(101)-oriented Na3CaYMo4O16 surface (space group P-1, triclinic); ML-DFT-r2SCAN; E_vac − E_VBM 7.12 eV
La2OI3 (space group C2/m, monoclinic); ML-DFT-HSE06; estimated E_gap 1.26 eV
Mg7B (space group I4/mmm, tetragonal); ML-DFT-r2SCAN; ħω_p 5.28 eV
Nb3SbO10 (space group Pc), neutral O vacancy, O-rich; ML-DFT-r2SCAN; formation energy E_f 2.64 eV
MgTi2S4 (space group C2/m), (20-1) surface; ML-r²SCAN+rVV10; work function 4.46 eV
Sn (space group R-3m, rhombohedral), In at infinite dilution; ML-r²SCAN+rVV10; enthalpy of dissolution of the solute from its elemental form 0.31 eV
(11-20)-oriented DyGaAl surface (space group P63/mmc, hexagonal); ML-DFT-r2SCAN; work function 4.22 eV
amorphous Y2Hf2O7/InP interface; ML-r²SCAN with hybrid band edges (remark: a learned potential made the glass; this method failed a lab check); conduction-band offset ΔE_c (Y2Hf2O7 relative to InP) 2.59 eV
Al9Fe2Co2Ge15Mo9 (space group Pm); ML-r²SCAN, quasi-harmonic to first order; mean linear thermal expansion coefficient at 300 K from r2SCAN 9.3 10⁻⁶/K
amorphous Zr0.59Ca0.41; ML-DFT-r2SCAN (remark: a learned potential made the glass); material density 3.75 g cm⁻³
amorphous In0.32Te0.41Se0.27; ML-DFT-r2SCAN (remark: a learned potential made the glass); static dielectric constant ε_0 20.8
amorphous Ge0.05Se0.9S0.05; ML-DFT-r2SCAN (remark: a learned potential made the glass); static dielectric constant ε_0 7.9
Zn2Ni3As3 (space group Pbam, orthorhombic); ML-DFT-r2SCAN; shear modulus G 36.7 GPa
amorphous B0.58Sr0.23Zr0.19O1.48; ML-r²SCAN with HSE06's shift (remark: a learned potential made the glass; this method failed a lab check); estimated E_g (Tauc) 5.86 eV
Ca9Mo2Pd38Au3 (space group Fm-3m), (331) surface; ML-DFT-r2SCAN; work function 4.06 eV
H23C13N33 (space group P21, monoclinic); ML-r²SCAN+rVV10; m_e* 13.5 m0
La2TiTaN5 (space group Cmc21, orthorhombic); ML-DFT-r2SCAN; effective mass (holes) 1.04 m0
amorphous W0.8Ta0.13Zr0.07; ML-DFT-r2SCAN (remark: a learned potential made the glass; the modulus is about 15% above a fully relaxed glass's); E-modulus 196 GPa
Lu12CdPb3N4 (space group Pm-3m, cubic); ML-DFT-r2SCAN; estimated E_gap 0.00 eV
cubic ScS (100)/cubic CsF (100); ML-r²SCAN+rVV10 (remark: this method failed a lab check); work of separation W_sep 0.47 J m⁻²
amorphous Si0.75Al0.18B0.07O1.875; ML-r²SCAN+rVV10 (remark: a learned potential made the glass); material density 2.25 g cm⁻³
Ti2Mg (space group P-3m1), (01-12) surface; ML-DFT-r2SCAN; work function 3.78 eV
ScRh contact on c-BN (110); ML-DFT-r2SCAN; γ_int 2.94 J m⁻²
Be2SnO4 (space group P-43m); ML-r²SCAN+rVV10; effective mass (holes) 2.51 m0
La12AsSi5 (space group P-62m); ML-DFT-r2SCAN; E_f -0.66 eV per atom
Sc4MnSi2Te3S7 (space group P-3); ML-vdW-DF3-opt2; estimated E_gap 0.44 eV
(100)-oriented ZnInAlTe4 surface (space group I-4, tetragonal); ML-r²SCAN+rVV10; E_vac − E_VBM 5.51 eV
interface between crystalline Hf3V and amorphous ZrO2, with 7 interfacial O atoms per nm²; ML-DFT-r2SCAN (remark: a learned potential made the glass; this method failed a lab check); effective metal work function 3.51 eV
RaGd2F8 (space group C2/m, monoclinic); ML-r²SCAN+rVV10; E_f -3.92 eV per atom
amorphous In0.69Sn0.28Zr0.03O1.655; ML-r²SCAN+rVV10 (remark: a learned potential made the glass); E-modulus 114 GPa
LiSrB3S6 (space group Cc, monoclinic); ML-DFT-r2SCAN; static ε_r 6.9
Zr2Cu contact on 6H-SiC (000-1); ML-r²SCAN with HSE06 band edges (remark: this method failed a lab check); Φ_Bn 1.03 eV